About these data: all values are estimated by a machine-learned model of the named method and are neither calculated nor measured. Some random noise has been added.

In ML-predicted HSE06, the pair dissociation energy (energy needed to split the neutral pair into isolated neutral defects) associated with SiGe (F-43m) with substitutional Mg on the Si site sitting right next to substitutional W on the Ge site is 0.88 eV.
Property: interstitial-to-cluster binding energy; system: Ge containing an interstitial Hf atom attached to a monovacancy with two N substituted in its first shell (remark: all defects neutral); ML-predicted HSE06 value: 5.02 eV.
Method: ML-predicted r2SCAN; property: interfacial segregation energy (energy at the preferred interface site, taking the semiconductor interior as zero); structure: the amorphous Ho2Si2O7/Si(001) interface with substitutional B (remark: an idealized interface; a learned potential made the glass); value: about -0.1 eV.
We report the ML-predicted r2SCAN interface segregation energy (lowest-energy interface site minus semiconductor bulk site) for an interstitial vanadium atom at the plane of contact between Pd2Ge (Fe2P type) and Si(111) (remark: an idealized interface) as about -1.2 eV.
For the pairwise binding energy of the Ta_Si substitutional defect adjacent to an empty Si lattice site in SiGe, ordered as zinc blende (the real alloy is random) (remark: all defects neutral), ML-predicted HSE06 yields 2.8 eV.
What does ML-predicted HSE06 give for the pair stabilization energy (energy saved by combining two neutral defects into a neutral complex) of the first-neighbour pair formed by one Cu atom in place of a host Te atom and a vacancy on the Te sublattice in monolayer MoTe2? 0.2 eV.
Result for the amorphous ScTaO4/Si(001) interface with Zr at an interstitial site (remark: an idealized interface; a learned potential made the glass), ML-predicted r2SCAN level, bulk-to-interface transfer energy (dopant energy at the best interface site minus that in the semiconductor): -0.8 eV.
Method: ML-predicted r2SCAN+rVV10; property: interfacial work of separation; structure: the TiN(001)/La-ended La2SiO5(010) (X1 oxyorthosilicate structure) stack with N at a coverage of 1/4 ML between the layers (remark: this method failed a lab check: a work of adhesion's change between two substrates); value: 1.4 J/m².
Within ML-predicted r2SCAN, the energy of segregation (dopant at the optimal interface site minus dopant in the semiconductor) for interstitial Ta located at the SiGe3(001)/amorphous Tm0.7Al0.3O0.91N0.39 boundary (remark: an idealized interface; a learned potential made the glass) comes to -6.3 eV.
For a single H interstitial placed at the Be5Au-on-Si(001) interface (remark: an idealized interface), the dopant segregation energy expected from ML-predicted r2SCAN is -1.14 eV.
Estimated dopant segregation energy (best interface site relative to the semiconductor interior, negative if the interface is preferred) for the Sc interstitial at the boundary between SiGe(001) and a film of Yb3Si5 (AlB2 type with ordered vacancies) (remark: an idealized interface) (ML-predicted r2SCAN): -1.04 eV.
